Estimates, from a fitted model

Columns: ML-estimated static dielectric constant; ML-estimated melting temperature T_m [K]
Nb2SiNiO8 16.3 1720
Ba2Tl2Sn2MoO10 24.8 1361
ZrYNbO6 24.1 2236
W4Cu3P6O24 7.9 1224
K4Zr2Si3O12 11.0 1919
PbSiTeO6 19.9 1415
Cs2LiPO4 7.7 1210
BaCa(MoO4)2 9.8 1679
Sr5Ag2W3O15 22.1 1692
ErNbGeO6 18.6 1787
Mg4HoB3O10 9.0 1691
K3NbO4 7.8 1314
Ba0.1Ni0.9SO4 6.4 1260
CoSnO3 11.7 1900
P21/c AsF3 8.3 306
Sr0.892Ca0.1Ti0.9292V0.0808O2.89 288 2134
PbSn0.9Ti0.1O3 82 1427
Ba3MnNiO6 15.2 1788
Tl6V2FeB2O12 15.2 975
Ca2MgMo3Pb2O14 12.6 1352
Pbam PtNi2O4 9.5 1672
Tl2P4Pd0.75Pt2.25O14 (Cmc2_1, No. 36) 7.1 1047